Compound  Space group  System  Method  Remark  Result
solid solution of rhodium in ruthenium at a temperature of 450 K  -  -  ML-DFT-r2SCAN  -  free energy change per solute atom on segregation from the bulk to grain boundaries -0.19 eV
tetragonal ZnP₂ (001)/zircon-type YVO₄ (100) heterostructure  -  -  ML-r²SCAN+rVV10 with HSE06 band edges  -  ΔEv (film relative to the substrate) 3.32 eV
amorphous Hf₂₀.₈Al₁₂.₈Sr₂.₉O₆₃.₆  -  -  ML-r²SCAN+rVV10  a learned potential made the glass  E_form -3.56 eV atom⁻¹
GaSb/In0.375Al0.625As0.5Sb0.5 on GaAs(001)  -  -  ML-HSE06 + spin-orbit coupling  this method failed a lab check  ΔEv (first layer relative to the second layer) 0.66 eV
Ca₂BiN  R3̄m, #166  neutral missing nitrogen atom (v_N), N-rich conditions  ML-DFT-r2SCAN  -  energy of formation 1.87 eV
Ti-terminated Ti₂AlN (0001)–Sb (0001) interface  -  -  ML-r²SCAN+rVV10  this method failed a lab check  work of separation 2.17 J m⁻²
Nd₄Ti₃O₁₂(101̄1) surface  R3̄, #148  from the bulk band edges  ML-DFT-HSE06  4f levels left out  ionization potential (IP) 7.00 eV
amorphous antimony-selenium-sulfur (33 at.% Sb, 25 at.% Se and 42 at.% S)  -  -  ML-r²SCAN+rVV10  a learned potential made the glass  E_form -0.13 eV atom⁻¹
Rb3Ag3P2  R-3m  S on P's site  ML-DFT-HSE06  further charges may be stable  (+/0) level relative to the valence band maximum 1.77 eV
AgGaSe2  I-42d  Co on Ga's site, in the growth that favours it most  ML-r²SCAN+rVV10 with HSE06 band edges  further charges may be stable  defect formation energy E^f for a mid-gap Fermi level 0.36 eV
FePd  Pm3̄m, #221  -  ML-DFT-PBEsol  -  electron-phonon resistivity at 300 K 3.43 μΩ·cm
Ga₀.₆₈₇₅In₀.₃₁₂₅N/Ga₀.₆₈₇₅Al₀.₃₁₂₅N heterostructure, strained to GaN (0001)  -  -  ML-HSE06 + spin-orbit coupling  this method failed a lab check  ΔEc (second layer relative to the first layer) 1.19 eV